- Ca$_{2}$Zn$_{16}$Al [R3m], (01$\bar{1}$8) surface: ML-r2SCAN surface energy 1.0 J/m²
- Na$_{3}$SeF$_{2}$ [Immm], (001) surface: ML-r2SCAN surface energy 0.3 J/m²
- NaTiSb$_{2}$ [P4/nmm], (102) surface: ML-r2SCAN+rVV10 surface energy 0.6 J/m²
- Ga2Ge2S7 [Imm2], (010) surface: ML-r2SCAN+rVV10 surface energy 0.4 J/m²